Formula & Functional & Remark & Work of separation W_sep [J/m2] \\
\hline
cubic AlP(110) covered by cubic CuCl(100), fit 2 & ML-r2SCAN+rVV10 & this method failed a lab check & 1.10 \\
skutterudite CoSb3(110) covered by orthorhombic LaYO3(001) & ML-r2SCAN+rVV10 & this method failed a lab check & 1.22 \\
rock-salt MgO(100) covered by fluorite-type PtIn2(111) & ML-r2SCAN+rVV10 & this method failed a lab check & 0.55 \\
Fm-3m PbSe(111) on Fm-3m SrO(100) & ML-r2SCAN+rVV10 & this method failed a lab check & 0.50 \\
orthorhombic Ag2SeO4(001) covered by cubic Mg2Ge(111) & ML-r2SCAN+rVV10 & this method failed a lab check & 1.90 \\
cubic MgSe2(100) covered by orthorhombic TiSi(001) & ML-r2SCAN+rVV10 & this method failed a lab check & 1.60 \\
P21/m HfTe3(10-1) on Pnnm FeP2(010), fit 2 & ML-r2SCAN+rVV10 & this method failed a lab check & 0.70 \\
rhombohedral GeSb2Te4(0001) covered by B2 HoMg(110) & ML-r2SCAN+rVV10 & this method failed a lab check & 1.71 \\
MAX-phase V2GaC(0001) covered by rhombohedral Ti5Al2C3(0001) & ML-r2SCAN+rVV10 & this method failed a lab check & 5.10 \\
I4/mcm SrS2(112) on P4/mmm MnPt(001) & ML-r2SCAN+rVV10 & this method failed a lab check & 2.21 \\
P63/mmc NbSe2(0001) on Pm-3m SrZrO3(110) & ML-r2SCAN+rVV10 & this method failed a lab check & 0.44 \\
Pm-3m YPd3(110) on P4/nmm SrHBr(001) & ML-r2SCAN+rVV10 & this method failed a lab check & 0.74 \\
tetragonal NbAs(001) covered by orthorhombic Cr3C2(001), fit 2 & ML-r2SCAN+rVV10 & this method failed a lab check & 4.70 \\
cubic ZnS(100) covered by hcp Os(10-10) & ML-r2SCAN+rVV10 & this method failed a lab check & 2.54 \\
trigonal HfSe2(0001) covered by cubic Ca3BiN(110) & ML-r2SCAN+rVV10 & this method failed a lab check & 0.76 \\
wolframite-type NiWO4(120) covered by bcc Cr(110) & ML-r2SCAN+rVV10 & this method failed a lab check & 2.22 \\